Estimates, from a fitted model

Table. ML-estimated characteristic Debye temperature [K].
PbRh₄Zn₁₂ 301
I4/mmm CaCo₀.₃₆₉Ni₁.₅₇₁As₁.₇Sb₀.₃ 291
TbPt2B2C 348
CeCoGa₅ 343
Si₂Mn₃O₆ 524
P4/nmm Pr₀.₈₈₂Er₀.₀₉₈Sb₀.₈₁Te₁.₂₁ 216
Hf₄Ba₂O 176
Al₀.₉₄Si₀.₀₆ 452
CoSb₂Se₃Br₂ 157
Be₁₃Ca 1061
R3̄m TlYSe₂ 194
Sn₀.₈Ge₀.₂Se 189
Mg₃CdO₃ 535
ScPt₅ 276
Nb₃Pt₈Sm₂Sn₅ 204
ZnSb₁₂Fe₄ 298
NaSm₀.₃Er₀.₇S₂ 301
NaMoO₃ 530
Tm₂H₂C 371
LaGa2B2 440
YF₃As 286
Cu0.4Rh0.6 389
Ce₅Hg₂O₁₂ 315
Cd₀.₉₈Ca₀.₀₂O 341
YbF₂ 324
YbCo₄Si 348
Ni₃Rh₂O₆ 420
GdMn₄P₂ 395
Ta0.72V0.28 255
Hf₀.₅₉As₀.₄₁Zn₂ 291
La(GaCo)2 287
Lu₂RuH₆ 353